These calculated values have been blurred a little, so none is exact

| formula | space group | system | method | remark | result |
|---|---|---|---|---|---|
| HfZrO4 | Pc | As migration by the interstitial mechanism, ordered ferroelectric, charge -1 | approximate r2SCAN | - | migration barrier along [0 0 1] 0.74 eV |
| rutile tin(IV) oxide | - | vacancy-assisted diffusion of substitutional Al on Sn sites, q = -5 | approximate r2SCAN | The guest and the vacancy have formal charges of one sign, so they may repel, and be kept together only by the definition | 3D migration barrier 2.11 eV |
| β-trisilicon tetranitride | - | interstitial S diffusion, q = 0 | approximate r2SCAN | - | migration barrier along [0 0 1] 1.36 eV |
| diamond-cubic elemental silicon | - | interstitial Na diffusion, q = +1 | approximate HSE06 | - | 3D migration barrier 1.52 eV |
| zinc-blende aluminium arsenide | - | interstitial Fe diffusion, q = +1, unpaired electrons: 3 | approximate HSE06 | - | 3D migration barrier 0.86 eV |
| bixbyite scandium(III) oxide | - | vacancy-assisted diffusion of substitutional Ge on Sc sites, q = -2 | approximate r2SCAN | - | 3D migration barrier 2.56 eV |
| wurtzite zinc monoxide | - | interstitial vanadium diffusion, q = +2, unpaired electrons: 3 | approximate r2SCAN | In r2SCAN a form with the displaced host atom further from the guest, or the host further rearranged, lies up to 0.2 eV below the lowest compact form; At the lowest form or the saddle a carrier is only weakly bound, and spreads over much of the supercell | E$_{m}$ in the (0 0 1) plane 0.88 eV |
| bixbyite indium sesquioxide | - | vacancy-assisted diffusion of substitutional Hf on In sites, q = -2 | approximate r2SCAN | - | 3D migration barrier 2.92 eV |
| rock-salt magnesium monoxide | - | interstitial Ti diffusion, q = +4 | approximate r2SCAN | In r2SCAN another form that isn't compact lies up to 0.3 eV below the one that the barrier counts from | 3D migration barrier 2.39 eV |
| rutile titanium(IV) oxide | - | interstitial Mg diffusion, q = +2 | approximate HSE06 | - | migration barrier along [0 0 1] 0.47 eV |
| bulk 2H-tungsten(IV) sulfide | - | interstitial N diffusion, q = 0, unpaired electrons: 1 | approximate r2SCAN | - | E$_{m}$ in the (0 0 1) plane 2.51 eV |
| zircon-type hafnium(IV) silicate | - | interstitial In diffusion, q = +3 | approximate HSE06 | - | migration barrier along [0 0 1] 0.57 eV |